crystal; symmetry; method; first (lowest) plasmon energy [eV]
tetragonal Ta6MnBe3AgPd; P4mm; ML-r2SCAN; 19.9
orthorhombic Ti4CuC2; Cmcm; ML-r2SCAN; 16.2
CuCoTe4; C2/m; ML-r²SCAN+rVV10; 18.4
orthorhombic Ca2Ni7AlP3; Cmmm; ML-r2SCAN; 16.8
Y4Mn2Ag5; P2/m; ML-r2SCAN; 11.3
Mg2Ir3Pd; Cmmm; ML-r2SCAN; 18.4
tetragonal Y3Re8Si6Tc2; I4/mmm; ML-r²SCAN+rVV10; 21.1
tetragonal Ca2AgZr; P4/mmm; ML-r2SCAN; 10.2
monoclinic CuZn4Ga; C2/m; ML-r2SCAN; 12.9
orthorhombic LiZn6In2Pd5Au; Pbcm; ML-r2SCAN; 11.7
Hf2ZrRh3; C2/m; ML-r2SCAN; 12.6
Ti10Al6B; P-31m; ML-r2SCAN; 16.7
hexagonal Nd3Co13As2; P6/mmm; ML-r2SCAN; 14.8
monoclinic Pt3Rh3Ga2B; P2_1/m; ML-r2SCAN; 21.0
tetragonal LuTa3Al3Cu2Ni12; I-4; ML-r2SCAN; 16.9
LaTiGa; P-62m; ML-r2SCAN; 13.1
orthorhombic La2Er2Mg2Ti9Cr9; Cmce; ML-r2SCAN; 12.5
orthorhombic La3Sc7Ga3Sn5; Cmcm; ML-r2SCAN; 13.4
monoclinic Ba2PtFe; P2_1/m; ML-r2SCAN; 7.8
tetragonal Ni7GaSb2As2; I4/mmm; ML-r2SCAN; 17.6
Y3Ag; P4/mmm; ML-r2SCAN; 11.5
BaAl11; I41/amd; ML-r2SCAN; 13.7
NiIr3Ga4; R3; ML-r2SCAN; 20.0
orthorhombic Sc3CuAg2; Cmmm; ML-r2SCAN; 11.8
monoclinic Y7Zn4In2Ge8Au3; C2/m; ML-r2SCAN; 14.3
orthorhombic Mg7Si8AgAs8; Pmn2_1; ML-r2SCAN; 16.7
LuRhInAl4; P4/mmm; ML-r2SCAN; 15.5
monoclinic Au3InGa2; P2_1/m; ML-r2SCAN; 11.4
orthorhombic AgSn3; Cmmm; ML-r²SCAN+rVV10; 12.7
Y2GaAu; Fm-3m; ML-r2SCAN; 12.5
rhombohedral Hf6IrSe2; R3; ML-r2SCAN; 18.9
Ba5Pd3; C2/m; ML-r2SCAN; 7.0